Estimates for ideal, clean interfaces

| Formula | Theory | Remark | Ideal work of separation [J m⁻²] |
|---|---|---|---|
| cubic Ba<sub>2</sub>MgWO<sub>6</sub>(110) with an orthorhombic PbBi<sub>2</sub>S<sub>4</sub>(001) overlayer | ML-r2SCAN+rVV10 | - | 0.5 |
| hexagonal AcCl<sub>3</sub>(10-10) with a rhombohedral MgAl<sub>2</sub>Se<sub>4</sub>(0001) overlayer | ML-r2SCAN+rVV10 | - | 0.1 |
| monoclinic Li<sub>3</sub>TaO<sub>4</sub>(001) with a hexagonal LaGa<sub>2</sub>(10-12) overlayer | ML-r2SCAN+rVV10 | this method failed a lab check: work of separation | 1.1 |
| I4/mmm NbPd3(101) on Cmce Ga(111) | ML-r2SCAN+rVV10 | - | 3.4 |
| tetragonal AcOBr(001) with a cubic BaO(100) overlayer | ML-r2SCAN+rVV10 | - | 0.2 |
| hexagonal Tm(0001) with a cubic ZrB<sub>12</sub>(111) overlayer | ML-r2SCAN+rVV10 | - | 4.8 |
| cubic SrTe(100) with a cubic Ca(100) overlayer | ML-r2SCAN+rVV10 | this method failed a lab check: work of separation | 0.6 |
| perovskite Ti<sub>3</sub>AlC(100) with a tetragonal Pd<sub>4</sub>S(110) overlayer | ML-r2SCAN+rVV10 | - | 4.6 |
| tetragonal Ta<sub>2</sub>B(101) with an orthorhombic Ir<sub>3</sub>Si<sub>4</sub>(100) overlayer | ML-r2SCAN+rVV10 | - | 4.9 |
| Pt(001) coating on baddeleyite-structured ZrO<sub>2</sub>(111) | ML-r2SCAN+rVV10 | this method failed a lab check: a work of adhesion's change between two substrates | 1.3 |
| tetragonal TlInTe<sub>2</sub>(211) with a rhombohedral Pt<sub>2</sub>Te<sub>3</sub>(0001) overlayer | ML-r2SCAN+rVV10 | this method failed a lab check: work of separation | 0.3 |
| orthorhombic CaZrO<sub>3</sub>(100) with a bcc W(110) overlayer | ML-r2SCAN+rVV10 | this method failed a lab check: work of separation | 2.2 |
| AuCu3-type TmIn<sub>3</sub>(100) with a hexagonal Nb<sub>2</sub>GaC(10-10) overlayer | ML-r2SCAN+rVV10 | - | 2 |
| I-43m Ca4Al6O13(100) on Fm-3m PbSe(100) | ML-r2SCAN+rVV10 | - | 0.7 |
| orthorhombic LiC(011) with a cubic PbTiO<sub>3</sub>(100) overlayer | ML-r2SCAN+rVV10 | - | 1.4 |
| trigonal Co<sub>2</sub>AlSi<sub>2</sub>(01-11) with a hexagonal Tb(0001) overlayer | ML-r2SCAN+rVV10 | - | 3.4 |
| hexagonal Mg(10-11) with an orthorhombic HfSi(210) overlayer | ML-r2SCAN+rVV10 | - | 1.7 |
| hexagonal Hf(0001) with a L12 NbIr<sub>3</sub>(100) overlayer | ML-r2SCAN+rVV10 | - | 6.6 |
| Fm-3m Al(110) on P4132 Ta3Al2C(100) | ML-r2SCAN+rVV10 | - | 3.5 |
| Fd-3m ZrMo2(110) on Cmc21 K2Se3(100) | ML-r2SCAN+rVV10 | this method failed a lab check: work of separation | 3.3 |
| rhombohedral ScCl<sub>3</sub>(0001) with a tetragonal Ti<sub>2</sub>N(210) overlayer | ML-r2SCAN+rVV10 | this method failed a lab check: work of separation | 0.8 |
| antiperovskite Na<sub>3</sub>OCl(110) with an orthorhombic HfGeTe<sub>4</sub>(010) overlayer | ML-r2SCAN+rVV10 | - | 0.4 |
| cubic GaP(110) with a trigonal PtSe<sub>2</sub>(0001) overlayer | ML-r2SCAN+rVV10 | this method failed a lab check: work of separation | 0.3 |
| hexagonal Dy(0001) with a TiSi<sub>2</sub>(021) (Cmcm) overlayer | ML-r2SCAN+rVV10 | - | 3.2 |